Estimates from a network trained on simulations.

In4Y3NdSe8 (space group P1) by ML-r²SCAN (remark: 4f levels left out) -> electronic band gap at the r2SCAN level without SOC 1.0 eV
Ge2TeS3 (space group Cm) by ML-r²SCAN -> electronic band gap at the r2SCAN level without SOC 1.2 eV
HfCu2Sr2S5 (space group C2/m) by ML-r²SCAN -> electronic band gap at the r2SCAN level without SOC 0.4 eV
C16H12Br2HgN4O2 (space group P-1) by ML-r²SCAN -> electronic band gap at the r2SCAN level without SOC 2.1 eV
TiRh2Ag2Se6 (space group C2/m) by ML-r²SCAN -> electronic band gap at the r2SCAN level without SOC 0.4 eV
CdMgCs2P2 (space group Ibam) by ML-r²SCAN -> electronic band gap at the r2SCAN level without SOC 1.5 eV
SrS4O13 (space group I-42d) by ML-r²SCAN -> electronic band gap at the r2SCAN level without SOC 6.1 eV
C9H6FNO2 (space group P2) by ML-r²SCAN -> electronic band gap at the r2SCAN level without SOC 2.9 eV
RuLi29Br14O10 (space group C2) by ML-r²SCAN -> electronic band gap at the r2SCAN level without SOC 1.2 eV
La5B2AsS9 (space group P2_1/c) by ML-r²SCAN -> electronic band gap at the r2SCAN level without SOC 1.8 eV
NbInZn2N4 (space group Pmn2_1) by ML-r²SCAN -> electronic band gap at the r2SCAN level without SOC 2.3 eV
Tl2OHF (space group P2_1/m) by ML-r²SCAN -> electronic band gap at the r2SCAN level without SOC 2.2 eV
ZrAgRbOS2 (space group P6_3) by ML-r²SCAN -> electronic band gap at the r2SCAN level without SOC 2.1 eV
CaCs2H4 (space group I4/mmm) by ML-r²SCAN -> electronic band gap at the r2SCAN level without SOC 3.5 eV
Y9GaGe3S21 (space group R3) by ML-r²SCAN -> electronic band gap at the r2SCAN level without SOC 2.4 eV
HgHf2BaI6Br6 (space group P-31c) by ML-r²SCAN -> electronic band gap at the r2SCAN level without SOC 2.2 eV
Cr2MgAgO8 (space group C2/m) by ML-r²SCAN -> electronic band gap at the r2SCAN level without SOC 0.5 eV
OsMg2H4 (space group Cmcm) by ML-r²SCAN -> electronic band gap at the r2SCAN level without SOC 1.8 eV
AlNa17Rb21F41 (space group C2/m) by ML-r²SCAN -> electronic band gap at the r2SCAN level without SOC 6.1 eV
Se3H4KP9O3 (space group P-1) by ML-r²SCAN -> electronic band gap at the r2SCAN level without SOC 2.6 eV
In5As3Se3 (space group C2/c) by ML-r²SCAN -> electronic band gap at the r2SCAN level without SOC 0.4 eV
SrPSe3 (space group P21/c) by ML-r²SCAN -> electronic band gap at the r2SCAN level without SOC 2.7 eV
MoPaKO6 (space group Imma) by ML-r²SCAN -> electronic band gap at the r2SCAN level without SOC 2.1 eV
Pb4Rh2Ti4Se7O10 (space group P2_1) by ML-r²SCAN -> electronic band gap at the r2SCAN level without SOC 0.7 eV
TiK3Te3 (space group Pn-3m) by ML-r²SCAN -> electronic band gap at the r2SCAN level without SOC 1.0 eV
HgMn4S5 (space group R3m) by ML-r²SCAN -> electronic band gap at the r2SCAN level without SOC 1.1 eV
SrNb2N4 (space group Cmcm) by ML-r²SCAN -> electronic band gap at the r2SCAN level without SOC 0.4 eV
NaSeF5 (space group Cc) by ML-r²SCAN -> electronic band gap at the r2SCAN level without SOC 5.9 eV
IrMnO6 (space group C2) by ML-r²SCAN -> electronic band gap at the r2SCAN level without SOC 0.4 eV
MgIn2SeS3 (space group P1) by ML-r²SCAN -> electronic band gap at the r2SCAN level without SOC 2.2 eV
Fr2TeSe4 (space group P2_1/m) by ML-r²SCAN -> electronic band gap at the r2SCAN level without SOC 1.2 eV
Li3AgCl4 (space group I4/mmm) by ML-r²SCAN -> electronic band gap at the r2SCAN level without SOC 3.1 eV